Estimated by a model fitted to DFT

[ML-estimated r2SCAN+rVV10] Pd2Si(10-10) [P-62m] on top of Er(10-11) [P6_3/mmc]: interfacial work of separation = 3.76 J/m2
[ML-estimated r2SCAN+rVV10] YPt2(110) [Fd-3m] on top of LaFeO3(100) [Pnma] (remark: this method failed a lab check: work of separation): interfacial work of separation = 2.13 J/m2
[ML-estimated r2SCAN+rVV10] MnPt(110) [P4/mmm] on top of ZnGeP2(110) [I-42d] (remark: this method failed a lab check: work of separation): interfacial work of separation = 2.14 J/m2
[ML-estimated r2SCAN+rVV10] Cr3C(011) [Pnma] on top of ScSi(111) [Cmcm]: interfacial work of separation = 3.92 J/m2
[ML-estimated r2SCAN+rVV10] MgAu(110) [Pm-3m] on top of Co2B(110) [I4/mcm]: interfacial work of separation = 3.01 J/m2
[ML-estimated r2SCAN+rVV10] BaNbO3(110) [Pm-3m] on top of P(010) [Cmce] (remark: this method failed a lab check: work of separation): interfacial work of separation = 0.59 J/m2
[ML-estimated r2SCAN+rVV10] Imm2 Cu2SnTe3(010) on R-3m RbSmO2(10-14) (remark: this method failed a lab check: work of separation): interfacial work of separation = 0.58 J/m2
[ML-estimated r2SCAN+rVV10] Hf3Te2(001) [I4/mmm] on top of Hf3Ge(100) [P4_2/n]: interfacial work of separation = 1.59 J/m2
[ML-estimated r2SCAN+rVV10] NiAl(110) [Pm-3m] on top of Zr5Si3(10-10) [P6_3/mcm]: interfacial work of separation = 3.5 J/m2
[ML-estimated r2SCAN+rVV10] ScB2(11-20) [P6/mmm] on top of NiB(010) [Cmcm]: interfacial work of separation = 3.81 J/m2
[ML-estimated r2SCAN+rVV10] ZrO2(110) [Fm-3m] on top of ZnGeN2(010) [Pna2_1]: interfacial work of separation = 1.62 J/m2
[ML-estimated r2SCAN+rVV10] P21/m HfS3(001) on R-3m RbErO2(10-14): interfacial work of separation = 0.46 J/m2